Surrogate-model predictions

formula, functional, remark, W_sep [J m⁻²]
Fd-3m Ge(110) on Pm-3m Na3OCl(110), estimated r2SCAN+rVV10, -, 0.96
orthorhombic V2C (010) deposited on rhombohedral TeO3 (10-11), estimated r2SCAN+rVV10, this method failed a lab check: work of separation, 5.77
Pm-3m ScAl3(110) on Cmcm YGe3(021), estimated r2SCAN+rVV10, -, 2.25
hexagonal Pt2B (10-10) deposited on cubic Ag (111), estimated r2SCAN+rVV10, -, 2.44
hexagonal Zr (0001) deposited on tetragonal MnPt (110), estimated r2SCAN+rVV10, -, 4.25
rhombohedral KBrO3 (11-20) deposited on tetragonal Cu2HgGeS4 (110), estimated r2SCAN+rVV10, -, 0.54
cubic TaN (100) deposited on tetragonal Ta2Si (101), estimated r2SCAN+rVV10, -, 3.5
Pm-3m TiIr3(100) on Fm-3m CoSi2(111), estimated r2SCAN+rVV10, -, 4.7
hexagonal ScTe (10-13) deposited on trigonal MgI2 (0001), estimated r2SCAN+rVV10, this method failed a lab check: work of separation, 0.31
P6/mmm YGa2(11-20) on Fm-3m Ag(110), estimated r2SCAN+rVV10, -, 1.99
Pm-3n Cr3Si(100) on Fd-3m PrMg2(111), estimated r2SCAN+rVV10, -, 3.08
tetragonal BaTiO3 (110) deposited on tetragonal CdSnP2 (110), estimated r2SCAN+rVV10, -, 1.1